Estimated by a model fitted to DFT

## Cu3Au(111) on IrO2(100) (rutile structure)
ML-predicted r2SCAN+rVV10 results
remark: this method has passed no lab check, and failed one on pairs that react
ideal work of separation (W_sep): 2.28 J/m²

## BaAg5(10-10) [P6/mmm]/zirconium carbide (100) [Fm-3m] interface
ML-predicted r2SCAN+rVV10 results
separation work: 1.45 J/m²

## scandium monogermanide (111) [Cmcm]/cadmium(0001) [P63/mmc] interface
ML-predicted r2SCAN+rVV10 results
separation work: 1.11 J/m²

## Ta-terminated CuAl2-structured ditantalum boride (001)/CuPd(110) interface
ML-predicted r2SCAN+rVV10 results
remark: this method has passed no lab check, and failed one on pairs that react
ideal work of separation (W_sep): 4.68 J/m²

## Pm-3m MgPd(100) on Fm-3m CoSi2(111)
ML-predicted r2SCAN+rVV10 results
separation work: 3.43 J/m²

## Fm-3m ZrC(100) on Fm-3m ThO2(110)
ML-predicted r2SCAN+rVV10 results
remark: this method failed a lab check: work of separation
separation work: 0.99 J/m²

## C2/m NbTe2(20-1) on Pnma Sr3SiO(100)
ML-predicted r2SCAN+rVV10 results
remark: this method failed a lab check: work of separation
separation work: 1.03 J/m²

## strontium cyanamide (01-12) [R-3m]/ruthenium diarsenide (010) [Pnnm] interface
ML-predicted r2SCAN+rVV10 results
separation work: 0.68 J/m²

## Y2BiO2(101) [I4/mmm]/titanium disulfide (0001) [P-3m1] interface
ML-predicted r2SCAN+rVV10 results
remark: this method failed a lab check: work of separation
separation work: 1.14 J/m²

## Im-3m Li(100) on P-1 HfZrO4(101) [baddeleyite (-101)]
ML-predicted r2SCAN+rVV10 results
remark: this method failed a lab check: work of separation
separation work: 1.6 J/m²

## CuAl(10-1) [C2/m]/CaMg2Bi2(0001) [P-3m1] interface
ML-predicted r2SCAN+rVV10 results
remark: this method failed a lab check: work of separation
separation work: 1.58 J/m²

## rhodium(100) [Fm-3m]/dinickel boride (101) [I4/mcm] interface
ML-predicted r2SCAN+rVV10 results
separation work: 4.62 J/m²